Surrogate-model predictions

ML-estimated r²SCAN+rVV10 gives Fm-3m Pd(100) on Ibam Ti6Ge5(011) an interfacial work of separation of 4.45 J/m2. ML-estimated r²SCAN+rVV10 predicts that a TiTe2(0001) (P-3m1)/Ag3AsS4(010) (Pmn2_1) stack (remark: this method failed a lab check: work of separation) has an interfacial work of separation of 0.33 J/m2. ML-estimated r²SCAN+rVV10 predicts that a TaMoN(001) (P4/nmm)/PdAs2(100) (Pa-3) stack has an interfacial work of separation of 1.99 J/m2. ML-estimated r²SCAN+rVV10 gives a V(100) (Im-3m)/TiTc(110) (Pm-3m) stack an interfacial work of separation of 4.57 J/m2. ML-estimated r²SCAN+rVV10 predicts that a Pt2Si3(10-10) (P6_3/mmc)/LuS(100) (Fm-3m) stack has an interfacial work of separation of 1.85 J/m2. ML-estimated r²SCAN+rVV10 predicts that a TiB2(0001) (P6/mmm)/NiB(111) (Cmcm) stack has an interfacial work of separation of 5.43 J/m2. ML-estimated r²SCAN+rVV10 gives Cmcm CaAg(010) on F-43m AgI(110) (remark: this method failed a lab check: work of separation) an interfacial work of separation of 1.16 J/m2. ML-estimated r²SCAN+rVV10 predicts that Pm-3m TbMg(100) on I4/mmm Ba2SnO4(001) (remark: this method failed a lab check: work of separation) has an interfacial work of separation of 1.74 J/m2. ML-estimated r²SCAN+rVV10 predicts that a LaAlO3(11-20) (R-3c)/Cu2SiS3(010) (Cc) stack has an interfacial work of separation of 1.43 J/m2. ML-estimated r²SCAN+rVV10 gives P6/mmm LaZn5(10-10) on R-3m Sb2Te3(0001) (remark: this method failed a lab check: work of separation) an interfacial work of separation of 1.29 J/m2. ML-estimated r²SCAN+rVV10 predicts that P42/mnm TaO2(100) on Pm-3m ThRh3(111) has an interfacial work of separation of 2.32 J/m2. ML-estimated r²SCAN+rVV10 gives an ErMg(100) (Pm-3m)/Ga2Se3(010) (Cc) stack (remark: this method failed a lab check: work of separation) an interfacial work of separation of 2.54 J/m2. ML-estimated r²SCAN+rVV10 predicts that a CuS(0001) (P6_3/mmc)/PbTiO3(100) (P4mm) stack (remark: this method failed a lab check: work of separation) has an interfacial work of separation of 0.85 J/m2. ML-estimated r²SCAN+rVV10 predicts that a Ca2Ge(001) (Pnma)/KLaO2(10-14) (R-3m) stack has an interfacial work of separation of 0.67 J/m2. ML-estimated r²SCAN+rVV10 gives a BiVO4(110) (C2/c)/GaN(10-10) (P6_3mc) stack an interfacial work of separation of 1 J/m2. ML-estimated r²SCAN+rVV10 predicts that a Ti5Si3(10-10) (P6_3/mcm)/ZrN(100) (Fm-3m) stack has an interfacial work of separation of 2.61 J/m2. ML-estimated r²SCAN+rVV10 gives a Ti3Al(0001) (P6_3/mmc)/MnPS3(001) (C2/m) stack (remark: this method failed a lab check: work of separation) an interfacial work of separation of 2.69 J/m2. ML-estimated r²SCAN+rVV10 predicts that an YCu5(10-10) (P6/mmm)/Sr2Ge(001) (Pnma) stack (remark: this method failed a lab check: work of separation) has an interfacial work of separation of 1.64 J/m2. ML-estimated r²SCAN+rVV10 predicts that Pm-3m LaSn3(111) on P63/mcm Sc5Si3(0001) has an interfacial work of separation of 1.85 J/m2. ML-estimated r²SCAN+rVV10 gives a Ti2AlC(0001) (P6_3/mmc)/LaMg2(110) (Fd-3m) stack an interfacial work of separation of 2.54 J/m2. ML-estimated r²SCAN+rVV10 gives a Ti(0001) (P6_3/mmc)/Zr5Te4(110) (I4/m) stack an interfacial work of separation of 2.3 J/m2. ML-estimated r²SCAN+rVV10 gives an YB6(110) (Pm-3m)/AgAlO2(10-10) (P6_3/mmc) stack (remark: this method failed a lab check: work of separation) an interfacial work of separation of 2.14 J/m2. ML-estimated r²SCAN+rVV10 predicts that Al3Sc(111) on HfO2(110) (polar orthorhombic hafnia structure) (remark: this method failed a lab check: a work of adhesion's change between two substrates) has an interfacial work of separation of 1.5 J/m2. ML-estimated r²SCAN+rVV10 predicts that Y(0001) bonded to CaMoO4(112) (scheelite type) (remark: this method failed a lab check: a work of adhesion's change between two substrates) has an interfacial work of separation of 2.96 J/m2.